These calculated values have been blurred a little, so none is exact

{"compound": "α-aluminium oxide", "space_group": "R-3c", "system": "nearest-neighbor Zr_Al–C_Al pair", "method": "approximate HSE06", "binding energy of the complex (C_Al• + Zr_Al• ⇌ (C_Al–Zr_Al)••, positive = bound) [eV]": 1.06}
{"compound": "Ge (germanium)", "system": "nearest-neighbor O_i–Bi_Ge pair", "method": "approximate HSE06", "remark": "the host may rearrange around Bi_Ge–O_i(-1)", "binding energy of the complex (Bi_Ge• + O_i× + 2 e⁻ ⇌ (Bi_Ge–O_i)′, positive = bound) [eV]": -0.2}
{"compound": "InGaZnO4", "space_group": "P2/m", "system": "F on O's site next to W on In's site, an ordered alloy", "method": "approximate HSE06", "binding energy of the complex (F_O• + W_In•• ⇌ (F_O–W_In)•••, positive = bound) [eV]": -0.9}
{"compound": "monoclinic hafnium dioxide", "system": "nearest-neighbor Sr_Hf–Sn_Hf pair", "method": "approximate HSE06", "binding energy of the complex (Sn_Hf× + Sr_Hf′′ ⇌ (Sn_Hf–Sr_Hf)′′, positive = bound) [eV]": 0.08}
{"compound": "h-boron nitride", "space_group": "P6_3/mmc", "system": "nearest-neighbor O_N–B_N pair", "method": "approximate HSE06", "binding energy of the complex (B_N′′ + O_N• ⇌ (B_N–O_N)′, positive = bound) [eV]": 2.46}
{"compound": "Si (silicon)", "system": "nearest-neighbor Si_i–Te_Si pair", "method": "approximate HSE06", "remark": "the host may rearrange around Te_Si–Si_i(0)", "binding energy of the complex (Fermi energy at the valence band edge, positive = bound) [eV]": -0.93}
{"compound": "β-gallia", "system": "nearest-neighbor Li_Ga–Li_Ga pair", "method": "approximate HSE06", "remark": "the host may rearrange around Li_Ga–Li_Ga(+2)", "binding energy of the complex (Fermi level at the host's own trapped hole's level, positive = bound) [eV]": 2.13}
{"compound": "4H-silicon carbide", "system": "nearest-neighbor Ge_Si–Ga_Si pair", "method": "approximate HSE06", "binding energy of the complex (Ga_Si× + Ge_Si× ⇌ (Ga_Si–Ge_Si)×, positive = bound) [eV]": -0.07}
{"compound": "wurtzite GaN", "space_group": "P63mc", "system": "C on N's site next to F on N's site", "method": "approximate HSE06", "binding energy of the complex (C_N′ + F_N•• ⇌ (C_N–F_N)•, positive = bound) [eV]": 1.06}
{"compound": "β-Si3N4", "space_group": "P63/m", "system": "Ti on Si's site next to interstitial H", "method": "approximate HSE06", "remark": "some electrons of Ti_Si–H_i(-3) may be the host's own", "binding energy of the complex (Ti_Si′′ + H_i′ ⇌ (Ti_Si–H_i)′′′, positive = bound) [eV]": -0.16}
{"compound": "quartz (silicon dioxide)", "space_group": "P3_221", "system": "nearest-neighbor Sn_Si–Al_Si pair", "method": "approximate HSE06", "binding energy of the complex (Fermi energy at mid-gap, positive = bound) [eV]": 0.01}
{"compound": "tetragonal SrTiO3", "space_group": "I4/mcm", "system": "La on Sr's site next to a vacancy of Sr", "method": "approximate HSE06", "remark": "sensitive to the host's soft mode; the perfect host can distort, which the reference lacks", "binding energy of the complex (Fermi energy at mid-gap, positive = bound) [eV]": -0.13}
{"compound": "C", "space_group": "Fd-3m", "system": "Ge on C's site next to Sn on C's site", "method": "approximate HSE06", "remark": "Ge_C–Sn_C(0) may not be converged", "binding energy of the complex (Ge_C× + Sn_C× ⇌ (Ge_C–Sn_C)×, positive = bound) [eV]": -3.52}
{"compound": "ordered Hf0.5Zr0.5O2", "space_group": "Pc", "system": "nearest-neighbor Va_O–Va_O pair, modeled as an ordered alloy", "method": "approximate HSE06", "binding energy of the complex (Fermi energy at mid-gap, positive = bound) [eV]": 0.22}
{"compound": "wurtzite AlN", "space_group": "P63mc", "system": "B on Al's site next to Si on Al's site", "method": "approximate HSE06", "binding energy of the complex (B_Al× + Si_Al′ ⇌ (B_Al–Si_Al)′, positive = bound) [eV]": 0.88}
{"compound": "c-indium sesquioxide", "system": "nearest-neighbor Va_O–F_O pair", "method": "approximate HSE06", "binding energy of the complex (Fermi level at the host's own trapped hole's level, positive = bound) [eV]": -0.59}
{"compound": "sinoite (disilicon dinitride oxide)", "system": "nearest-neighbor Al_Si–Al_Si pair", "method": "approximate HSE06", "binding energy of the complex (Fermi energy at mid-gap, positive = bound) [eV]": -0.88}
{"compound": "monoclinic zirconium oxide", "system": "nearest-neighbor Cl_O–Al_Zr pair", "method": "approximate HSE06", "binding energy of the complex (Al_Zr′ + Cl_O× ⇌ (Al_Zr–Cl_O)′, positive = bound) [eV]": 1.38}
{"compound": "ZrSiO4", "space_group": "I41/amd", "system": "N on O's site next to a vacancy of O", "method": "approximate HSE06", "binding energy of the complex (N_O• + Va_O•• ⇌ (N_O–Va_O)•••, positive = bound) [eV]": 0.11}
{"compound": "cubic Sc2O3", "space_group": "Ia-3", "system": "Zr on Sc's site next to a vacancy of Sc", "method": "approximate HSE06", "binding energy of the complex (Fermi energy at mid-gap, positive = bound) [eV]": 1.33}
{"compound": "zinc-blende GaAs", "space_group": "F-43m", "system": "S on As's site next to Zn on Ga's site", "method": "approximate HSE06", "binding energy of the complex (S_As• + Zn_Ga′ ⇌ (S_As–Zn_Ga)×, positive = bound) [eV]": 0.4}
{"compound": "rutile stannic oxide", "system": "nearest-neighbor Ta_Sn–N_O pair", "method": "approximate HSE06", "remark": "N_O–Ta_Sn(+6) may not be converged; the host may rearrange around N_O–Ta_Sn(+6); N_O(+5) can rearrange into a lower defect; N_O(+5) may not be converged; the host may rearrange around N_O(+5)", "binding energy of the complex (N_O••••• + Ta_Sn• ⇌ (N_O–Ta_Sn)••••••, positive = bound) [eV]": -0.7}